Crystal, Method, Remark, φ_Bn [eV]
film of cubic vanadium dihydride (110) on orthorhombic barium zinc fluoride (010), ML-r2SCAN+rVV10 with HSE06 band edges, this method failed a lab check, 0.8
film of hexagonal LaCu2(10-11) on rhombohedral barium titanate (11-20), ML-r2SCAN+rVV10 with HSE06 band edges, this method failed a lab check, 0.2
film of orthorhombic SrSn(111) on rhombohedral NaHoS2(10-11), ML-r2SCAN+rVV10 with HSE06 band edges, this method failed a lab check; 4f levels left out, 0.5
I4/mcm W2B(001) on P3121 GeO2(10-11), ML-r2SCAN+rVV10 with HSE06 band edges, this method failed a lab check, 0.5
film of tetragonal copper dialuminide (101) on rhombohedral RbSmS2(10-11), ML-r2SCAN+rVV10 with HSE06 band edges, this method failed a lab check; 4f levels left out, 0.6
film of orthorhombic platinum monogermanide (101) on trirutile magnesium antimonate (101), ML-r2SCAN+rVV10 with HSE06 band edges, this method failed a lab check, 0.3
film of fcc silver(110) on orthorhombic strontium hydride (100), ML-r2SCAN+rVV10 with HSE06 band edges, this method failed a lab check, 1.6
Fm-3m TaN(100) on C2221 Y3TaO7(010), ML-r2SCAN+rVV10 with HSE06 band edges, this method failed a lab check, 1.1
film of cubic ScPt(111) on α-Mg3Sb2(10-11), ML-r2SCAN+rVV10 with HSE06 band edges, this method failed a lab check, 0.2
"R32 Ni3S2(10-11) on P4/nmm ThOSe(001), fit 2", ML-r2SCAN+rVV10 with HSE06 band edges, this method failed a lab check, -0.1
film of cubic titanium nitride (100) on triclinic HZO(001) [baddeleyite (001)], ML-r2SCAN+rVV10 with HSE06 band edges, this method failed a lab check, 1.0
film of L10 platinum manganese (110) on perovskite lanthanum rhodate (100), ML-r2SCAN+rVV10 with HSE06 band edges, this method failed a lab check, 0.9
film of cubic lanthanum monoselenide (100) on trigonal CaMg2As2(0001), ML-r2SCAN+rVV10 with HSE06 band edges, this method failed a lab check, 0.4
P42/nmc Nb4O5(100) on I4/mcm SrS2(112), ML-r2SCAN+rVV10 with HSE06 band edges, this method failed a lab check, 1.1
film of C15 YPt2(111) on monoclinic arsenic telluride (201), ML-r2SCAN+rVV10 with HSE06 band edges, this method failed a lab check, 0.2
film of orthorhombic zirconium pentatelluride (010) on β-YSF(0001), ML-r2SCAN+rVV10 with HSE06 band edges, this method failed a lab check, 1.5
"Pm-3m ScAl3(100) on P42/nmc ZrO2(100), fit 3", ML-r2SCAN+rVV10 with HSE06 band edges, this method failed a lab check, 1.1
film of fcc gold(111) on orthorhombic silicon diselenide (100), ML-r2SCAN+rVV10 with HSE06 band edges, this method failed a lab check, 0.8
film of cubic LaRu2(100) on stannite Cu2CdSnTe4(001), ML-r2SCAN+rVV10 with HSE06 band edges, this method failed a lab check, 0.3
film of tetragonal molybdenum dioxide (100) on apatite Ca5P3O12F(0001), ML-r2SCAN+rVV10 with HSE06 band edges, this method failed a lab check, 4.9
film of cubic ZrRh3(111) on cubic indium phosphide (110), ML-r2SCAN+rVV10 with HSE06 band edges, this method failed a lab check, 0.3
film of cubic MgAu(111) on hexagonal zinc oxide (11-20), ML-r2SCAN+rVV10 with HSE06 band edges, this method failed a lab check, 0.1
film of cubic TaIr3(100) on tetragonal AlInAs2(100) [zincblende (110)], ML-r2SCAN+rVV10 with HSE06 band edges, this method failed a lab check, 0.5
film of monoclinic Ni5Ge3(100) on rhombohedral Bi2Te2S(0001), ML-r2SCAN+rVV10 with HSE06 band edges, this method failed a lab check, -0.6
film of orthorhombic LaRh(010) on orthorhombic bismuth sulfide (100), ML-r2SCAN+rVV10 with HSE06 band edges, this method failed a lab check, -0.1
"film of rhombohedral molybdenum diboride (10-14) on cubic indium phosphide (110), coincidence cell 4", ML-r2SCAN+rVV10 with HSE06 band edges, this method failed a lab check, 0.2
film of hexagonal Ta5N6(0001) on stannite Cu2CdSnTe4(001), ML-r2SCAN+rVV10 with HSE06 band edges, this method failed a lab check, 0.2
film of body-centered tetragonal indium(001) on perovskite yttrium scandate (110), ML-r2SCAN+rVV10 with HSE06 band edges, this method failed a lab check, 2.7
film of fcc silver(111) on rhombohedral copper gallium oxide (01-12), ML-r2SCAN+rVV10 with HSE06 band edges, this method failed a lab check, 0.8
"film of tetragonal pentamolybdenum trisilicide (110) on tetragonal copper gallium sulfide (103), coincidence cell 2", ML-r2SCAN+rVV10 with HSE06 band edges, this method failed a lab check, 1.2
film of cubic titanium nitride (100) on trigonal lutetium oxide (0001), ML-r2SCAN+rVV10 with HSE06 band edges, this method failed a lab check, 1.5
film of C15 NdMg2(111) on tetragonal thallium tetrafluoroaluminate (001), ML-r2SCAN+rVV10 with HSE06 band edges, this method failed a lab check; 4f levels left out, 0.9